ML-r²SCAN+rVV10 with HSE06 band edges predicts that 1L-GaS/PtTe (remark: this method failed a lab check) has an electron barrier of 1.18 eV. ML-r²SCAN+rVV10 predicts that amorphous Ga44Ge35Si16Zn5 oxide (remark: a learned potential made the glass) has a Young's modulus of 75 GPa. an ML model of a dielectric-dependent hybrid + spin-orbit coupling gives SrSnO3/Ba0.5Pb0.5TiO3 on Y0.5Bi0.5LuO3(001) (remark: this method failed a lab check) an electron barrier from the first layer into the second of -0.21 eV. ML-hybrid DFT (HSE06) gives a vacancy on the S sublattice (VS) in CsKGeSe2S (C2/m) (remark: further charges may be stable) a transition level above valence band (+1/0) of 0.65 eV. ML-DFT (r2SCAN) predicts that Fe2CoSr6 (Fmmm) has a plasma frequency of 2.17 eV. an ML model of the study of adsorption in HSE06+D4 (starting from r²SCAN's structures) gives the (001) surface of ScSiSb (P4/nmm) an adsorption energy of O by HSE06+D4 of -0.26 eV. ML-r²SCAN+rVV10 gives amorphous Si29Ge26Te45 (remark: a learned potential made the glass) a formation energy of 0.09 eV/atom. ML-r²SCAN+rVV10 predicts that BL FePtTe4 (remark: this method failed a lab check) has a work of separation of 0.486 J/m². ML-DFT (r2SCAN) predicts that Ga18Ni5Ir3Pt10 (P21/c) has an energy of formation of -0.57 eV/atom. ML-r²SCAN+rVV10 gives CsRbReS4 (P2_1/m) a predicted band gap of 0.00 eV. ML-HSE06 + spin-orbit coupling gives the InGaP (In fraction 0.3125)/In0.125Al0.375Ga0.5As heterojunction grown on GaAs(110) (remark: this method failed a lab check) a hole barrier from the first layer into the second of -0.30 eV. ML-DFT (r2SCAN) predicts that MgF2 (Fm-3m) (at T = 300 K) has an isotopically pure lattice thermal conductivity of 15.2 W/(m K).